* Cs2AgTe8HPt (P-1): ML-r2SCAN + SOC spin-splitting coefficient αCB 0.0000 eV Å
* Cs3NaTaBeSBr9 (P21/m): ML-r2SCAN + SOC spin-splitting coefficient αCB 0.0000 eV Å
* CsAu(SO4)2 (P-1): ML-r2SCAN + SOC spin-splitting coefficient αCB 0.0000 eV Å
* CdH2SeCl2 (R-3): ML-r2SCAN + SOC spin-splitting coefficient αCB 0.0000 eV Å
* BaSrTe2 (P63/mmc): ML-r2SCAN + SOC spin-splitting coefficient αCB 0.0000 eV Å
* potassium protactinium nitride (KPaN2) (R-3m): ML-r2SCAN + SOC spin-splitting coefficient αCB 0.0000 eV Å
* TaAt2NCl2O2 (C2/m): ML-r2SCAN + SOC spin-splitting coefficient αCB 0.0000 eV Å
* Ca2YAg5O6 (C2/m): ML-r2SCAN + SOC spin-splitting coefficient αCB 0.0000 eV Å
* Ca2Ga2O5 (P4/mmm): ML-r2SCAN + SOC spin-splitting coefficient αCB 0.0000 eV Å
* Br (Cmce): ML-r2SCAN + SOC spin-splitting coefficient αCB 0.0000 eV Å
* K6I5Br (C2/m): ML-r2SCAN + SOC spin-splitting coefficient αCB 0.0000 eV Å
* Na2GeSb2 (Ibam): ML-r2SCAN + SOC spin-splitting coefficient αCB 0.0000 eV Å
* C13H6RuS5 (P-1): ML-r2SCAN + SOC spin-splitting coefficient αCB 0.0000 eV Å
* PtSO5 (Fmm2): ML-r2SCAN + SOC spin-splitting coefficient αCB 0.1666 eV Å
* Li8As2Po (Immm): ML-r2SCAN + SOC spin-splitting coefficient αCB 0.0000 eV Å
* PbBiO2I (Cmcm): ML-r2SCAN + SOC spin-splitting coefficient αCB 0.0000 eV Å